Estimated by a model fitted to DFT

## P-3m1 Ta2C(0001)/P63/mmc Co(0001) interface
ML-predicted r²SCAN+rVV10 results
work of separation: 5.29 J/m^2

## Fm-3m Th(111)/F-43m ZnTe(110) interface
ML-predicted r²SCAN+rVV10 results
remark: this method failed a lab check: work of separation
work of separation: 1.49 J/m^2

## F-43m GaSb(100)/P4/nmm ThOS(001) interface
ML-predicted r²SCAN+rVV10 results
work of separation: 0.4 J/m^2

## P4/nmm InBi(001) on Fm-3m HoTe(100)
ML-predicted r²SCAN+rVV10 results
work of separation: 0.7 J/m^2

## I4/mmm CaO2(001)/C2/c GdNbO4(010) interface
ML-predicted r²SCAN+rVV10 results
work of separation: 0.61 J/m^2

## Fm-3m CaSe(100) on P-3m1 Hf2N2S(0001)
ML-predicted r²SCAN+rVV10 results
work of separation: 0.66 J/m^2

## P-31c Ti6O(10-10)/Pbam Ti9Se2(010) interface
ML-predicted r²SCAN+rVV10 results
work of separation: 3.17 J/m^2

## I-4 Cu2ZnSnS4(001)/P-4m2 Ga2AsP(001) [zincblende (100)] interface
ML-predicted r²SCAN+rVV10 results
work of separation: 1.7 J/m^2